| Crystal | Space group | Case | Functional | Remark | Result |
|---|---|---|---|---|---|
| a-Zr₀.₇₇B₀.₂₃ | - | - | ML-DFT-r2SCAN | a learned potential made the glass | per-atom formation energy -0.1 eV per atom |
| ScPd₂In₂ | P3̄m1 | - | ML-r2SCAN, from the Fermi surface | - | average plasma frequency 4.8 eV |
| Sc₂S₃ | P1̄ | phosphorus on the sulfur site (PS) | ML-r2SCAN with HSE06 band edges | further charges may be stable | donor level (+/0) above Ev 0.6 eV |
| junction between InAs and Al₀.₃₇₅Ga₀.₆₂₅As₀.₈₁₂₅Sb₀.₁₈₇₅, (001) orientation, at the in-plane lattice constant of In₀.₆₂₅Al₀.₃₇₅As | - | - | ML-HSE06 + SOC | this method failed a lab check | VBO (InAs − Al₀.₃₇₅Ga₀.₆₂₅As₀.₈₁₂₅Sb₀.₁₈₇₅) 0.0 eV |